Properties predicted by machine learning for materials that may not exist (not first-principles results).

Formula & Space group & Case & Functional & Remark & Result \\
\hline
AgPdY₂ & Fm3̄m & - & ML-LDA & - & shear modulus G 30.6 GPa \\
Mo₃Y–amorphous HfO₂ interface & - & - & ML-r²SCAN & a learned potential made the glass & work of separation W_sep without relaxation 3.18 J/m^2 \\
F₉FeMgMn & P2₁/c & - & ML-r2SCAN+U and HSE06 & - & total (electronic + ionic) dielectric constant 6.05 \\
AuMgU & Pnma & - & ML-r²SCAN & - & bulk modulus 74 GPa \\
FeLiMgNiO₄ & I4̄m2 & - & ML-r2SCAN+U and HSE06 & - & electronic dielectric constant 4.49 \\
amorphous SiAlON (29.6 at.% Si, 10.4 at.% Al, 30 at.% O and 30 at.% N) & - & - & ML-r2SCAN+rVV10 & a learned potential made the glass & density (d) 2.86 g/cm^3 \\
As₄Na₂Sr & Fdd2 & Cr_As & ML-DD-RSH-CAM & further charges may be stable & ε(−/0) − E_v 0.91 eV \\
amorphous strontium tantalum lanthanum boron oxide (Sr₀.₂₇Ta₀.₂₅La₀.₂₅B₀.₂₃O₁.₆₁₅) & - & - & ML-r2SCAN+rVV10 & a learned potential made the glass & tensile modulus 68 GPa \\